formula, symmetry, case, method, result
W2Mo, Fmmm, (012) surface, ML-DFT-r2SCAN, adsorption energy of S by r2SCAN -3.03 eV
N15Nb6Zr7(51-1) slab, No. 12, -, an ML model of the study of adsorption in HSE06 (starting from r2SCAN's structures), adsorption energy of COOH by HSE06 -1.43 eV
Ga21Ni10Y4(10-1) slab, No. 12, -, an ML model of the study of adsorption in HSE06 (starting from r2SCAN's structures), adsorption energy of H by HSE06 -0.50 eV
Cu2Nb15S23Ta(10-2) slab, No. 4, -, ML-RPBE, adsorption energy of H by RPBE -0.51 eV
ScHfCAs, P63mc, (10-12) surface, ML-RPBE, adsorption energy of C by RPBE 2.03 eV
AsNiTe(100) slab, No. 198, -, an ML model of the study of adsorption in HSE06 (starting from r2SCAN's structures), adsorption energy of O by HSE06 1.59 eV
Ir3RhTa6Y6(103) slab, No. 107, -, an ML model of the study of adsorption in HSE06+D4 (starting from r2SCAN+rVV10's structures), adsorption energy of S by HSE06+D4 -3.88 eV
Ru2GeO6, Pbcn, (311) surface, ML-RPBE, adsorption energy of Cl by RPBE -0.16 eV
Dy2Ni2Sb(201) slab, No. 127, -, "ML-BEEF-vdW, on RPBE's structures", adsorption energy of H by BEEF-vdW -0.65 eV
B2Fe5SnZr2(310) slab, No. 127, -, ML-RPBE, adsorption energy of O by RPBE -1.79 eV
GdCd, P4/mmm, (110) surface, ML-RPBE, adsorption energy of N by RPBE -1.43 eV
BCr(111) slab, No. 63, -, ML-DFT-r2SCAN, adsorption energy of N by r2SCAN -1.12 eV
Fe5Ge3(10-12) slab, No. 193, -, ML-RPBE, adsorption energy of H by RPBE -0.57 eV
AgAlO4Si(11-20) slab, No. 161, -, ML-DFT-r2SCAN, adsorption energy of N by r2SCAN 1.90 eV
Al3TiZr6(10-2) slab, No. 11, -, an ML model of the study of adsorption in HSE06+D4 (starting from r2SCAN's structures), adsorption energy of H by HSE06+D4 -1.42 eV
As16Ga14MnSn(001) slab, No. 121, -, an ML model of the study of adsorption in HSE06 (starting from r2SCAN's structures), adsorption energy of O by HSE06 0.88 eV
C9Ga6Hf8N5Ti12(0001) slab, No. 164, -, an ML model of the study of adsorption in HSE06 (starting from r2SCAN's structures), adsorption energy of OH by HSE06 -0.50 eV
Co3Mn(0001) slab, No. 194, -, ML-RPBE, adsorption energy of H by RPBE -0.51 eV
Hf10In5Ir6Ta3(110) slab, No. 123, -, ML-DFT-r2SCAN, adsorption energy of NH3 by r2SCAN -1.35 eV
Fe2Mo3P2N2, R-3m, (0001) surface, ML-RPBE, adsorption energy of H by RPBE -0.36 eV
Ba4N4Ti3(0001) slab, No. 164, -, an ML model of the study of adsorption in HSE06+D4 (starting from r2SCAN's structures), adsorption energy of O by HSE06+D4 -1.93 eV
CaMo6S4Se4(011) slab, No. 1, -, ML-DFT-r2SCAN, adsorption energy of H by r2SCAN 0.15 eV
B3LiMg(100) slab, No. 31, -, an ML model of the study of adsorption in HSE06 (starting from r2SCAN's structures), adsorption energy of CO by HSE06 -1.25 eV
Ac2CaMnO6(11-20) slab, No. 148, -, an ML model of the study of adsorption in HSE06+D4 (starting from r2SCAN's structures), adsorption energy of H2O by HSE06+D4 -1.20 eV